Machine-learning estimates, not calculations

Crystal	Functional	W_sep [J m⁻²]
Au (110)/Ir (110)	ML-predicted r2SCAN+rVV10	3.34